Approximate values: calculated results with some random noise added.

Note on Ru migration by the interstitial mechanism in HfSiO4 (I41/amd, zircon-type, charge +2) (remark: At the highest saddle the closed shell isn't the lowest electronic state; If the spin changes on the way, to 2 unpaired electrons, the barrier in r2SCAN could be as low as 1.84 eV; If the spin changes on the way, to 2 unpaired electrons, the barrier in HSE06 could be as low as 1.96 eV): migration barrier (along [0 0 1]) with approximate r2SCAN is 1.79 eV.
With the approximate HSE06 functional, the migration barrier (within the (0 0 1) plane) for vacancy-assisted diffusion of substitutional Sn on La sites in hexagonal La$_{2}$O$_{3}$ (2- charge state) works out to about 1.10 eV.
With approximate r2SCAN, the migration barrier (in all three dimensions) for Sb migration by the vacancy mechanism in InGaAs2 (P-4m2, ordered zinc-blende, on As's site, paired with a vacancy of As, charge +1) is about 2.24 eV.
Density functional theory with approximate r2SCAN puts the migration barrier (in all three dimensions) for S hopping between interstitial positions in wurtzite BeO (2- charge state) at 4.08 eV.
Within approximate r2SCAN, the migration barrier (in all three dimensions) for vacancy-assisted diffusion of substitutional Cd on Zn sites in zinc-blende ZnTe (2- charge state) comes to about 1.3 eV.
Approximate HSE06 predicts the migration barrier (in all three dimensions) for Sn hopping between interstitial positions in corundum Al$_{2}$O$_{3}$ (4+ charge state) (remark: 1 of the search's elastic bands or relaxations gave no result, which could hide a lower path; In r2SCAN a form with the displaced host atom further from the guest, or the host further rearranged, lies up to 0.4 eV below the lowest compact form) to be 3.37 eV.
For vacancy-assisted diffusion of substitutional Cl on O sites in tetragonal SnO (1+ charge state), approximate r2SCAN gives the migration barrier (within the (0 0 1) plane) as about 1.13 eV.
Approximate HSE06 puts the migration barrier (along [0 0 1]) for vacancy-assisted diffusion of substitutional Cl on O sites in α-quartz GeO$_{2}$ (3+ charge state) (remark: The guest and the vacancy have formal charges of one sign, so they may repel, and be kept together only by the definition) at about 3.03 eV.
With approximate r2SCAN, the migration barrier (within the (0 0 1) plane) for K hopping between interstitial positions in hexagonal BN (1+ charge state) is 0.32 eV.
For vacancy-assisted diffusion of substitutional Bi on Si sites in diamond-cubic Si (1- charge state, unpaired electrons: 2) (remark: If the spin changes on the way, to 0 unpaired electrons, the barrier in r2SCAN could be as low as 1.65 eV; If the spin changes on the way, to 0 unpaired electrons, the barrier in HSE06 could be as low as 1.52 eV), the migration barrier (in all three dimensions) at the approximate r2SCAN level of theory is about 1.9 eV.
Using approximate r2SCAN, we find that the migration barrier (in all three dimensions) for Na migration by the vacancy mechanism in ZnSe (F-43m, zinc-blende, on Zn's site, paired with a vacancy of Zn, charge -3) (remark: The guest and the vacancy have formal charges of one sign, so they may repel, and be kept together only by the definition; In r2SCAN a form with the empty site further from the guest, or the host further rearranged, lies up to 0.2 eV below the lowest compact form; The r2SCAN search in 128 sites also met a path whose top is at only about 1.0 eV) is about 1.01 eV.
Evaluating the migration barrier (along [0 0 1]) for Sb hopping between interstitial positions in zircon-type ZrSiO$_{4}$ (3+ charge state) with approximate HSE06 gives about 2.08 eV.
System: Pd migration by the interstitial mechanism in Sc2O3 (Ia-3, bixbyite, charge +2, unpaired electrons: 2) (remark: If the spin changes on the way, to 0 unpaired electrons, the barrier in r2SCAN could be as low as 1.37 eV; If the spin changes on the way, to 0 unpaired electrons, the barrier in HSE06 could be as low as 1.28 eV); functional: approximate r2SCAN; migration barrier (in all three dimensions): about 2.22 eV.
Here the migration barrier (within the (0 0 1) plane) for Cu hopping between interstitial positions in bulk 2H-WS$_{2}$ (1+ charge state) is given by approximate r2SCAN as 0.25 eV.
The approximate r2SCAN functional places the migration barrier (within the (0 0 1) plane) for Mo hopping between interstitial positions in wurtzite BeO (2+ charge state, unpaired electrons: 2) at 1.7 eV.
In the approximate HSE06 description of Sb hopping between interstitial positions in ordered crystalline ZnGaInO$_{4}$ (5+ charge state) (remark: In r2SCAN a form with the displaced host atom further from the guest, or the host further rearranged, lies up to 0.8 eV below the lowest compact form; The lowest form's or the saddle's largest moves, in the smaller cell and then in HSE06, add up to over 0.8 Å, so HSE06's value is less sure), the migration barrier (along [0 1 0]) is 1.9 eV.
